Ba₂PdSi (P2₁/m) was studied in ML-r2SCAN, where its shear modulus equals 11 GPa. O₉ScSn₂Tb₃ (P3̄m1) was studied in ML-r2SCAN, where its shear modulus equals 59 GPa. Within ML-r2SCAN+rVV10, averaged at 300 K, LaYMgO4 (P4/nmm) is found to have a direction-averaged hole mass of 2.1 m_0. Within ML-r2SCAN, CoGaNiY₂ (Imm2) is found to have a formation energy per atom of -0.4 eV per atom. Bi₂S₂Se (Pnma) was studied in ML-evGW0, where its predicted VBM–CBM gap equals 1.6 eV. Within ML-r2SCAN, YPt₃ on an AlGaN₂(0001̄) substrate is found to have an interfacial energy of 1.4 J/m². the Al₂GaPd₅(130) surface (Cmmm) was studied in ML-r2SCAN, where its WF equals 4.7 eV. Within ML-HSE06 + spin-orbit coupling, Al0.0625Ga0.9375As/Si0.46875Ge0.53125 on AlAs(001) (remark: this method failed a lab check) is found to have a conduction band offset of Si₀.₄₆₈₇₅Ge₀.₅₃₁₂₅ with respect to Al₀.₀₆₂₅Ga₀.₉₃₇₅As of -0.2 eV.